Neural-network predictions for known or invented materials (not first-principles results):

At the ML-DFT-r2SCAN level, Au₂BaLu₃S₁₇Ta₁₂ [P4/nmm, no. 129] shows a dielectric loss factor ε″ at 633 nm wavelength of 12.6.
At the ML-DFT-r2SCAN level, Ba₂GePt₆Zn [C2/m, no. 12] shows a dielectric loss factor ε″ at 633 nm wavelength of 20.5.
At the ML-DFT-r2SCAN level, LiSnY [Pnma, no. 62] shows a dielectric loss factor ε″ at 633 nm wavelength of 18.5.
At the ML-DFT-r2SCAN level, C₂Mg₃Sc₄Si₃ [I4̄m2, no. 119] shows a dielectric loss factor ε″ at 633 nm wavelength of 17.1.
According to ML-DFT-r2SCAN, Ir₁₀SbTi₂Y₄ [C2/c, no. 15] has a dielectric loss factor ε″ at 633 nm wavelength of 28.9.
According to ML-DFT-r2SCAN, Cu₄Hf₃Si₄ [Immm, no. 71] has a dielectric loss factor ε″ at 633 nm wavelength of 18.3.
At the ML-DFT-r2SCAN level, AcSc3TlHgIr2 [P1] shows a dielectric loss factor ε″ at 633 nm wavelength of 16.7.
According to ML-DFT-r2SCAN, PrPdGa2 [Cmcm] has a dielectric loss factor ε″ at 633 nm wavelength of 18.6.
According to ML-DFT-r2SCAN, MoPd₅ [R3̄c, no. 167] has a dielectric loss factor ε″ at 633 nm wavelength of 33.0.
At the ML-DFT-r2SCAN level, CoTi2NbS6 [R-3] shows a dielectric loss factor ε″ at 633 nm wavelength of 9.3.
At the ML-r2SCAN+rVV10 level, Cr₃P₂ReSeTe₃ [C2, no. 5] shows a dielectric loss factor ε″ at 633 nm wavelength of 12.7.
According to ML-DFT-r2SCAN, Ag₇Cu₄₇MnZn₃ [C2/m, no. 12] has a dielectric loss factor ε″ at 633 nm wavelength of 8.9.
According to ML-DFT-r2SCAN, Al₂BIrLi [P4/mmm, no. 123] has a dielectric loss factor ε″ at 633 nm wavelength of 10.9.
According to ML-DFT-r2SCAN, AuSnSb2 [C2/m] has a dielectric loss factor ε″ at 633 nm wavelength of 21.9.
According to ML-r2SCAN+rVV10, Bi₆Pd₃PtSb₂ [R3̄, no. 148] has a dielectric loss factor ε″ at 633 nm wavelength of 30.4.
At the ML-DFT-r2SCAN level, Co₂InTa₃ [P6₃/mmc, no. 194] shows a dielectric loss factor ε″ at 633 nm wavelength of 26.0.
At the ML-r2SCAN+rVV10 level, Sr2Sn2Bi2P [I4/mmm] shows a dielectric loss factor ε″ at 633 nm wavelength of 15.3.
At the ML-r2SCAN+rVV10 level, AsBa₂PdPtSi [Ima2, no. 46] shows a dielectric loss factor ε″ at 633 nm wavelength of 10.8.
According to ML-DFT-r2SCAN, AgRhY₂ [Amm2, no. 38] has a dielectric loss factor ε″ at 633 nm wavelength of 16.9.
According to ML-DFT-r2SCAN, Mo₅Zn [C2/m, no. 12] has a dielectric loss factor ε″ at 633 nm wavelength of 34.3.
According to ML-DFT-r2SCAN, HfP₄Sr₂Y [P4₂/mmc, no. 131] has a dielectric loss factor ε″ at 633 nm wavelength of 8.2.
According to ML-DFT-r2SCAN, Ca₂In₃Rh₄Si [P4̄m2, no. 115] has a dielectric loss factor ε″ at 633 nm wavelength of 16.3.
According to ML-DFT-r2SCAN, Ca₃Ga₂In [P4/mmm, no. 123] has a dielectric loss factor ε″ at 633 nm wavelength of 11.3.
At the ML-DFT-r2SCAN level, AuIrLa₂ [Amm2, no. 38] shows a dielectric loss factor ε″ at 633 nm wavelength of 17.9.
At the ML-DFT-r2SCAN level, AgGe₂Sc [P4/mmm, no. 123] shows a dielectric loss factor ε″ at 633 nm wavelength of 21.3.
At the ML-DFT-r2SCAN level, CHf₂Si₂Ti₂ [I4/mmm, no. 139] shows a dielectric loss factor ε″ at 633 nm wavelength of 19.4.
According to ML-DFT-r2SCAN, InLa₈ [I4/mmm, no. 139] has a dielectric loss factor ε″ at 633 nm wavelength of 22.3.
According to ML-DFT-r2SCAN, HfPt6Sn [R-3m] has a dielectric loss factor ε″ at 633 nm wavelength of 30.3.
According to ML-DFT-r2SCAN, Ti₂O (dititanium oxide) [Cmcm, no. 63] has a dielectric loss factor ε″ at 633 nm wavelength of 23.6.
At the ML-DFT-r2SCAN level, N₈Sc₃V₅ [R3̄m, no. 166] shows a dielectric loss factor ε″ at 633 nm wavelength of 10.6.
According to ML-DFT-r2SCAN, Al₂SiSr₂ [C2/m, no. 12] has a dielectric loss factor ε″ at 633 nm wavelength of 15.2.
At the ML-DFT-r2SCAN level, Ga₂Pd₉Sr₃ [Immm, no. 71] shows a dielectric loss factor ε″ at 633 nm wavelength of 17.6.